Machine-learning estimates, not calculations

crystal  symmetry  system  method  remark  result
4H-silicon carbide  P6$_{3}$mc, no. 186  O$_{\mathrm{i}}$-Br$_{\mathrm{Si}}$ pair  estimated HSE06 hybrid DFT  -  E$_{bind}$ (neutral defects, positive = bound) 2.26 eV
TiC  Fm-3m  Re migration by the vacancy mechanism, rock-salt, on C's site, paired with a vacancy of C  ML-r2SCAN meta-GGA  -  migration barrier 4.7 eV
hexagonal gallium nitride  -  Lu$_{\mathrm{Ga}}$-As$_{\mathrm{Ga}}$ pair  ML-estimated HSE06 hybrid DFT  -  E$_{bind}$ (neutral defects, positive = bound) 0.34 eV
β-Ga2O3  C2/m  B on Ga's site next to Cl on O's site  ML-HSE06 hybrid DFT  -  E$_{bind}$ ((B$_{\mathrm{Ga}}$-Cl$_{\mathrm{O}}$)$^{••}$ formed from B$_{\mathrm{Ga}}^{•}$ + Cl$_{\mathrm{O}}^{•}$, positive = bound) 0.39 eV
monoclinic HfO2  P21/c  I on O's site next to W on Hf's site  ML-predicted HSE06 hybrid DFT  -  E$_{bind}$ ((I$_{\mathrm{O}}$-W$_{\mathrm{Hf}}$)′′′′ formed from I$_{\mathrm{O}}$′ + W$_{\mathrm{Hf}}$′′′, positive = bound) 1.7 eV
ZnTe  F-43m  Zr migration by the interstitial mechanism, zinc-blende, charge +2  surrogate r2SCAN meta-GGA  -  migration barrier 1.46 eV
rocksalt magnesium oxide  -  Fe$_{\mathrm{Mg}}$-Fe$_{\mathrm{Mg}}$ pair  ML-predicted HSE06 hybrid DFT  shallow levels aren't counted  trap level E$_{t}$ − E$_{v}$ (2+/+) 2.88 eV
α-Al2O3  R-3c  Fe on Al's site next to Ge on Al's site  ML-HSE06 hybrid DFT  -  E$_{bind}$ (Fermi energy at the valence band edge, positive = bound) -0.96 eV
zirconia (ZrO$_{2}$)  P2$_{1}$/c, no. 14  vacancy-assisted diffusion of substitutional I on O sites, monoclinic, triply positive  ML-estimated r2SCAN meta-GGA  -  migration barrier 2.42 eV
diamond cubic silicon  -  V$_{\mathrm{Si}}$-Ge$_{\mathrm{Si}}$ pair  ML-estimated HSE06 hybrid DFT  -  E$_{bind}$ ((Ge$_{\mathrm{Si}}$-V$_{\mathrm{Si}}$)$^{×}$ formed from Ge$_{\mathrm{Si}}^{×}$ + V$_{\mathrm{Si}}^{×}$, positive = bound) 0.43 eV
cobalt disilicide (CoSi$_{2}$)  Fm$\bar{3}$m, no. 225  vacancy-assisted diffusion of substitutional In on Si sites, fluorite-type  estimated r2SCAN meta-GGA  -  migration barrier 2.46 eV
CuAu-I ordered In$_{0.5}$Ga$_{0.5}$As  P$\bar{4}$m2, no. 115  Fe$_{\mathrm{i}}$-Se$_{\mathrm{As}}$ pair, modeled as an ordered alloy  ML-predicted HSE06 hybrid DFT  -  E$_{bind}$ (Fermi energy at mid-gap, positive = bound) -0.23 eV